Surrogate-model predictions

Within surrogate HSE06, an As_N substitution paired with Zr at an Al site in wurtzite AlN is found to have an energy lowering upon pairing, As_N(+1) + Zr_Al(+1) → As_N–Zr_Al(+2) of -0.38 eV.

Within ML-r2SCAN, vacancy-assisted Ni on Si sites (with V_Si) [0] in SiC (F-43m) (3C) is found to have a migration energy of 4.56 eV.

Within ML-predicted HSE06, beryllium on the zinc site paired with a Sb_Zn substitution in ZnTe (F-43m) is found to have a binding energy for all-neutral constituents of 0.18 eV.

Within ML-predicted HSE06, the Hf_Zr-Li_Zr complex in monoclinic ZrO2 (P21/c) is found to have a binding energy of the complex formed via Hf_Zr(0) + Li_Zr(0) → Hf_Zr–Li_Zr(0) of 0.03 eV.